Predictions of a model fitted to DFT for materials that may not exist (not calculations)

K3Na3As2Pd3S12 in P-1 | ML-r²SCAN+rVV10 | effective mass of a hole (m*h) 4.8 m_0
(CH4)2Ge7O15 in C2/c | ML-r2SCAN | effective mass of a hole (m*h) 9.0 m_0
NaY3Tl2Br12 in Ccce | ML-r2SCAN | effective mass of a hole (m*h) 2.86 m_0
K2Y2NpS6 in C2/m | ML-r²SCAN+rVV10 | effective mass of a hole (m*h) 12.8 m_0
RhGaTeO6 in Pmc21 | ML-r²SCAN+U | effective mass of a hole (m*h) 4.5 m_0
Mn3SiO8 in C2/m | ML-r²SCAN+U | effective mass of a hole (m*h) 2.30 m_0
MgMn2Se3 in P63/mcm | ML-r²SCAN+rVV10, without spin-orbit coupling, averaged at 300 K, over all directions | mean hole effective mass mh* 0.74 m_0
ZnMn2(AsO4)2·H2O in P21/c | ML-r²SCAN+U | effective mass of a hole (m*h) 13.7 m_0